Surrogate-model predictions

Q: What does ML-HSE06 give for the Cu_i–Ti_Ga center in wurtzite GaN (space group P6_3mc) (remark: shallow levels aren't counted)?
A: The charge-state transition level (+/0) referenced to the VBM is 2.79 eV.